We take the ML-estimated phononic thermal conductivity of Tl$_{0.0008}$In$_2$Ag$_{0.0092}$Te$_2$S to be 0.89 W/m·K. We take the ML-estimated phononic thermal conductivity of NbRbS$_2$ to be 8.5 W/m·K.